Estimated by a model fitted to DFT

We ran estimated HSE06 on a Be_Y substitution next to a Fe atom occupying an Y site in cubic Y2O3 (Ia-3) (remark: shallow levels aren't counted) and found that its energy of the -2/-3 transition above the valence band top is 5.52 eV.